crystal, space group, theory, predicted band gap E_g [eV]
Y3La2N4, P-3m1, ML-HSE06, 0.00